Estimated by a model fitted to DFT

cubic BAs, Be–Al complex (Be_B–Al_B) by ML-HSE06 hybrid DFT (remark: shallow levels aren't counted) -> (0/-) CTL above the VBM 0.12 eV
C (space group Fd-3m), N on C's site next to interstitial vanadium (V, which isn't a vacancy) by surrogate HSE06 hybrid DFT (remark: shallow levels aren't counted) -> (0/-) CTL above the VBM 4.95 eV
alpha-quartz SiO₂ (space group No. 154), Li–Fe complex (Liᵢ–Feᵢ) by ML-HSE06 hybrid DFT (remark: shallow levels aren't counted) -> (3+/2+) CTL above the VBM 0.77 eV
2H-WSe₂, Zn–Te complex (Zn_W–Te_Se) by surrogate HSE06 hybrid DFT (remark: shallow levels aren't counted) -> (0/-) CTL above the VBM 0.45 eV
Ge, Sr–P complex (Sr_Ge–P_Ge) by estimated HSE06 hybrid DFT (remark: shallow levels aren't counted) -> (+/0) CTL above the VBM 0.16 eV
rhombohedral LaAlO₃, H–Sc complex (Hᵢ–Sc_Al) by ML-predicted HSE06 hybrid DFT (remark: shallow levels aren't counted) -> (+/-) CTL above the VBM 4.16 eV
2H-WS₂ (space group No. 194), N–Ga complex (N_S–Ga_W) by ML-predicted HSE06 hybrid DFT (remark: shallow levels aren't counted) -> (2-/3-) CTL above the VBM 1.08 eV
monoclinic HfO2 (space group P21/c), C on Hf's site next to In on Hf's site by ML-HSE06 hybrid DFT (remark: shallow levels aren't counted) -> (+/0) CTL above the VBM 0.78 eV
wurtzite BeO, Ti–Hf complex (Ti_Be–Hf_Be) by ML-estimated HSE06 hybrid DFT (remark: shallow levels aren't counted) -> (+/0) CTL above the VBM 6.55 eV
3C-SiC (space group F-43m), O on C's site next to S on C's site by surrogate HSE06 hybrid DFT (remark: shallow levels aren't counted) -> (2+/+) CTL above the VBM 2.18 eV
GaAs (gallium arsenide), Se–K complex (Se_As–K_Ga) by ML-estimated HSE06 hybrid DFT (remark: shallow levels aren't counted) -> (0/-) CTL above the VBM 0.29 eV
corundum (Al₂O₃), Ni–Be complex (Ni_Al–Be_Al) by surrogate HSE06 hybrid DFT (remark: shallow levels aren't counted) -> (2-/3-) CTL above the VBM 7.16 eV
ordered Hf₀.₅Zr₀.₅O₂ (space group No. 7), Zn–Ti complex (Zn_Hf–Ti_Hf), alloy in an ordered configuration by ML-predicted HSE06 hybrid DFT (remark: shallow levels aren't counted) -> (3-/4-) CTL above the VBM 5.38 eV
cubic CeO₂, W–As complex (W_Ce–As_O) by ML-estimated HSE06 hybrid DFT (remark: shallow levels aren't counted) -> (3+/+) CTL above the VBM 1.65 eV
monoclinic ZrO2 (space group P21/c), F on O's site next to interstitial Zr by ML-HSE06 hybrid DFT (remark: shallow levels aren't counted) -> (-/2-) CTL above the VBM 5.11 eV
h-BN (space group No. 194), Mn–C complex (Mnᵢ–C_N) by surrogate HSE06 hybrid DFT (remark: shallow levels aren't counted) -> (0/-) CTL above the VBM 5.5 eV
GaP (gallium phosphide), Ni–Mg complex (Ni_Ga–Mg_Ga) by ML-predicted HSE06 hybrid DFT (remark: shallow levels aren't counted) -> (0/-) CTL above the VBM 0.11 eV
zinc-blende Si₀.₅Ge₀.₅ (space group No. 216), W–Bi complex (W_Ge–Bi_Si), alloy in an ordered configuration by surrogate HSE06 hybrid DFT (remark: shallow levels aren't counted) -> (0/-) CTL above the VBM 1.05 eV
cubic In₂O₃, Fe–Hf complex (Feᵢ–Hf_In) by ML-estimated HSE06 hybrid DFT (remark: shallow levels aren't counted) -> (3+/2+) CTL above the VBM 1.55 eV
cubic Sc₂O₃ (space group No. 206), Zn–Y complex (Zn_Sc–Y_Sc) by ML-HSE06 hybrid DFT (remark: shallow levels aren't counted) -> (+/0) CTL above the VBM 0.83 eV
tetragonal SrTiO₃ (space group No. 140), S–Ca complex (S_O–Ca_Sr) by ML-predicted HSE06 hybrid DFT (remark: shallow levels aren't counted) -> (2+/0) CTL above the VBM 1.55 eV
Si2N2O (space group Cmc21), S on N's site next to a vacancy of O by ML-predicted HSE06 hybrid DFT (remark: shallow levels aren't counted) -> (3+/+) CTL above the VBM 0.57 eV
anatase TiO₂ (space group No. 141), P–F complex (P_O–F_O) by surrogate HSE06 hybrid DFT (remark: shallow levels aren't counted) -> (8+/6+) CTL above the VBM 1.51 eV
beta-Ga2O3 (space group C2/m), Lu on Ga's site next to interstitial Ga by ML-predicted HSE06 hybrid DFT (remark: shallow levels aren't counted) -> (3+/+) CTL above the VBM 3.6 eV
Si, H–Se complex (Hᵢ–Se_Si) by ML-HSE06 hybrid DFT (remark: shallow levels aren't counted) -> (+/0) CTL above the VBM 1.04 eV
ZnSe (zinc selenide), Mn–Cu complex (Mnᵢ–Cuᵢ) by ML-predicted HSE06 hybrid DFT (remark: shallow levels aren't counted) -> (3+/2+) CTL above the VBM 0.2 eV
GaN (gallium nitride), F–Cl complex (F_N–Cl_N) by surrogate HSE06 hybrid DFT (remark: shallow levels aren't counted) -> (2+/0) CTL above the VBM 3.02 eV
CuAu-I ordered In₀.₅Ga₀.₅As (space group No. 115), As–Ca complex (Asᵢ–Ca_In), alloy in an ordered configuration by ML-HSE06 hybrid DFT (remark: shallow levels aren't counted) -> (2+/+) CTL above the VBM 0.03 eV
InP (indium phosphide), Nb–Ga complex (Nb_In–Ga_P) by estimated HSE06 hybrid DFT (remark: shallow levels aren't counted) -> (2+/+) CTL above the VBM 0.23 eV
rutile GeO₂ (space group No. 136), C–Hf complex (Cᵢ–Hf_Ge) by surrogate HSE06 hybrid DFT (remark: shallow levels aren't counted) -> (4+/2+) CTL above the VBM 1.38 eV
ZrSiO4 (space group I41/amd), B on Zr's site next to interstitial N by ML-HSE06 hybrid DFT (remark: shallow levels aren't counted) -> (0/-) CTL above the VBM 3.48 eV
rutile SnO2 (space group P42/mnm), F on O's site next to P on O's site by ML-estimated HSE06 hybrid DFT (remark: shallow levels aren't counted) -> (2+/+) CTL above the VBM 1.58 eV